{"formula": "glassy C₇₈Fe₂₂ (density 2.052 g/cm³)", "xc": "ML-r2SCAN+rVV10", "remark": "a learned potential made the glass", "formation energy per atom (E_form) [eV atom⁻¹]": 0.57}
{"formula": "1L-MoSi₂N₄/VN(100) interface", "xc": "ML-r2SCAN+rVV10 with HSE06 band edges", "remark": "this method failed a lab check", "n-type Schottky barrier height [eV]": 0.17}
{"formula": "MgCdTeS", "sg": "Cc", "xc": "ML-r2SCAN+rVV10", "effective mass of electrons [m0]": 0.196}
{"formula": "ZnCrO3", "sg": "P-1", "xc": "ML-HSE06", "optical dielectric constant": 5.78}
{"formula": "melt-quenched amorphous W₇₄Ti₁₇Hf₉", "xc": "ML-r2SCAN", "remark": "a learned potential made the glass; the modulus is about 15% above a fully relaxed glass's", "Young's modulus [GPa]": 175}
{"formula": "Ta₂NbOs", "sg": "Fm3̄m", "xc": "ML-r2SCAN", "compression modulus [GPa]": 252}
{"formula": "Sc₁₈PaAl₃Zn₃Ru₃", "sg": "P3m1", "xc": "ML-r2SCAN", "unscreened plasma frequency [eV]": 1.16}
{"formula": "TiNbSe₄ in bilayer form", "xc": "ML-r2SCAN+rVV10", "remark": "this method failed a lab check", "W_sep [J/m²]": 0.356}